Estimated by a model fitted to DFT

* marcasite-type OsSb2(110)/hexagonal Al5C3N(0001): surrogate r2SCAN+rVV10 work of separation 0.57 J/m2
* hexagonal Ti(10-10)/tetragonal ScVO4(110): surrogate r2SCAN+rVV10 (remark: this method failed a lab check: work of separation) work of separation 4.01 J/m2
* cubic Ir(100)/α-SrTa2O6(001): surrogate r2SCAN+rVV10 (remark: this method failed a lab check: work of separation) work of separation 1.46 J/m2
* hexagonal VB2(10-12)/1:2 ordered perovskite Ba3MgNb2O9(10-12): surrogate r2SCAN+rVV10 (remark: this method failed a lab check: work of separation) work of separation 2.02 J/m2
* trigonal BaSb2O6(10-11)/rhombohedral InF3(10-14): surrogate r2SCAN+rVV10 work of separation 1.4 J/m2
* tetragonal CoPt(001)/tetragonal TlInSe2(100): surrogate r2SCAN+rVV10 (remark: this method failed a lab check: work of separation) work of separation 1.89 J/m2
* NaCl-type InTe(110)/orthorhombic CoGe2(110): surrogate r2SCAN+rVV10 work of separation 1.51 J/m2
* P6/mmm ThNi2(10-11) on P4/nmm CuMnAs(001): surrogate r2SCAN+rVV10 work of separation 3.17 J/m2
* full-Heusler Co2MnSn(100)/orthorhombic FeB(110): surrogate r2SCAN+rVV10 work of separation 4.49 J/m2
* rosiaite-type PbSb2O6(10-12)/cubic Ca3SnO(110): surrogate r2SCAN+rVV10 work of separation 2.48 J/m2
* hexagonal Re(0001)/hexagonal AgCoO2(0001): surrogate r2SCAN+rVV10 (remark: this method failed a lab check: work of separation) work of separation 2.68 J/m2
* rock-salt ThGe(100)/cubic AuZn(110): surrogate r2SCAN+rVV10 work of separation 1.93 J/m2
* L12 TmIn3(110)/tetragonal FeGa3(101): surrogate r2SCAN+rVV10 (remark: this method failed a lab check: work of separation) work of separation 2.33 J/m2
* Fm-3m Pt(100) on P42/mnm TiO2(110): surrogate r2SCAN+rVV10 (remark: this method failed a lab check: work of separation) work of separation 1.01 J/m2
* orthorhombic perovskite LaCrO3(001)/orthorhombic perovskite NaMgF3(001): surrogate r2SCAN+rVV10 work of separation 2.1 J/m2
* C2/m Ga4GeO8(001) on P-3m1 Ag2BaS2(0001): surrogate r2SCAN+rVV10 work of separation 0.58 J/m2
* β-DyH2(111)/tetragonal CuAu(101): surrogate r2SCAN+rVV10 work of separation 2.24 J/m2
* orthorhombic Mo2C(010)/tetragonal CuGaSe2(101): surrogate r2SCAN+rVV10 (remark: this method failed a lab check: work of separation) work of separation 2.48 J/m2
* L-Mg2NF(001)/NaCl-type NaI(100): surrogate r2SCAN+rVV10 work of separation 0.34 J/m2
* orthorhombic Bi2TeO5(100)/cubic NaCl(100): surrogate r2SCAN+rVV10 work of separation 0.37 J/m2
* RuO2(110) covered by Al(001): surrogate r2SCAN+rVV10 (remark: this method has passed no lab check, and failed one on pairs that react) work of separation 3.83 J/m2
* α-Co2Si(001)/tetragonal CuBSe2(110): surrogate r2SCAN+rVV10 (remark: this method failed a lab check: work of separation) work of separation 1.95 J/m2
* orthorhombic Y3Ge4(001)/orthorhombic InGaN2(010) [wurtzite (10-10)]: surrogate r2SCAN+rVV10 (remark: this method failed a lab check: work of separation) work of separation 2.76 J/m2
* I4/mcm Ta2Si(112) on I4/mcm KInTe2(100): surrogate r2SCAN+rVV10 (remark: this method failed a lab check: work of separation) work of separation 1.6 J/m2
* kesterite-type Cu2ZnSnS4(001)/cubic ZnS(100): surrogate r2SCAN+rVV10 work of separation 1.43 J/m2
* orthorhombic Bi2TeO6(110)/tetragonal TlInTe2(110): surrogate r2SCAN+rVV10 work of separation 0.83 J/m2
* B1 HoS(100)/rhombohedral MoB2(10-14): surrogate r2SCAN+rVV10 work of separation 2 J/m2
* hexagonal WN(10-12)/tetragonal BaTiO3(100): surrogate r2SCAN+rVV10 (remark: this method failed a lab check: work of separation) work of separation 3.17 J/m2
* full-Heusler Co2MnSn(110)/cubic LaMg2(111): surrogate r2SCAN+rVV10 work of separation 2.54 J/m2
* inverse perovskite Ti3AlN(100)/orthorhombic Bi2GeO5(100): surrogate r2SCAN+rVV10 (remark: this method failed a lab check: work of separation) work of separation 3.33 J/m2
* Pbam Y4C5(010) on R-3 Pd20Te7(11-20): surrogate r2SCAN+rVV10 work of separation 2.83 J/m2
* cubic Ca(111)/hexagonal InN(0001)A: surrogate r2SCAN+rVV10 (remark: this method failed a lab check: work of separation) work of separation 2.34 J/m2